Estimated by a model fitted to DFT

Compound  Theory  Remark  Interface separation energy [J/m2]
Mg4Nb2O9(0001) [P-3c1] grown on YAlO3(110) [Pnma]  ML-r2SCAN+rVV10  -  2
ZrRu(110) [Pm-3m] grown on ZrC(100) [Fm-3m]  ML-r2SCAN+rVV10  -  2.8
P4/mmm TiAl(101) on Pnma Sr2Si(010)  ML-r2SCAN+rVV10  this method failed a lab check: work of separation  1.8
SnS(100) [Pnma] grown on AgAlTe2(110) [I-42d]  ML-r2SCAN+rVV10  -  0.2
P63/mmc CrSb(0001) on Pm-3m Ni3Ge(111)  ML-r2SCAN+rVV10  -  2.4
MoP(10-10) [P-6m2] grown on SnO2(100) [P4_2/mnm]  ML-r2SCAN+rVV10  this method failed a lab check: work of separation  1.1
TaSb2(10-1) [C2/m] grown on TiSi2(111) [Fddd]  ML-r2SCAN+rVV10  -  1.3
Si2N2O(110) [Cmc2_1] grown on KAlF4(001) [P4/mbm]  ML-r2SCAN+rVV10  -  1.1
C(100) [Fd-3m] grown on NaInS2(10-14) [R-3m]  ML-r2SCAN+rVV10  -  1.7
TbMg(110) [Pm-3m] grown on YPt2(110) [Fd-3m]  ML-r2SCAN+rVV10  -  3.2
V2AlC(10-10) [P6_3/mmc] grown on SrMg2As2(10-11) [P-3m1]  ML-r2SCAN+rVV10  this method failed a lab check: work of separation  1
TiB2(10-12) [P6/mmm] grown on YCuS2(100) [Pnma]  ML-r2SCAN+rVV10  this method failed a lab check: work of separation  2.1